Surrogate-model predictions

We ran ML-predicted HSE06 on the Ga_Zn-Mn_i complex in wurtzite ZnO and found that its reaction energy gain for Ga_Zn(+1) + Mn_i(0) + e⁻ → Ga_Zn–Mn_i(0) is 0.09 eV.
We ran ML-predicted HSE06 on a nearest-neighbor pair of a Li interstitial and Al replacing a Si atom in α-quartz SiO2 and found that its binding energy of the +1 complex is 0.27 eV.